crystal & symmetry & case & method & 50% thermal conductivity accumulation frequency [cm-1] \\
\hline
Rb$_4$BeP$_2$ & R$\bar{3}$m & at 300 K & ML-r2SCAN meta-GGA & 29 \\
Sr6Ni5O15 & P21 & at 300 K & ML-r2SCAN+U & 51 \\
BaGe2O5 & Pnma & at 300 K & ML-r2SCAN meta-GGA & 50 \\
Co$_2$(NbO$_4$)Cl & P2$_1$/m & at 300 K & ML-r2SCAN+U & 58 \\
CrAl$_2$TeO$_8$ & Cmmm & at 300 K & ML-r2SCAN+U & 117 \\
LaIn(VO$_4$)$_2$ & I$\bar{4}$ & at 300 K & ML-r2SCAN meta-GGA & 70 \\
Cs$_4$Li$_2$MgHfAs$_4$ & I$\bar{4}$2m & at 300 K & ML-r2SCAN meta-GGA & 28 \\
CaSnO2 & P21/c & at 300 K & ML-r2SCAN meta-GGA & 45 \\
Rb$_3$Fe$_2$F$_9$ & P6$_3$/mmc & at 300 K & ML-r2SCAN+U & 39 \\
BaSnSi₂O₆ & Cmcm & at T = 300 K & ML-r2SCAN meta-GGA & 54 \\
SrLiCrRe$_2$S$_2$O$_8$ & R$\bar{3}$m & at 300 K & ML-r2SCAN+U & 55 \\
Sc$_3$TeNS$_2$ & C2/m & at 300 K & ML-r2SCAN meta-GGA & 55 \\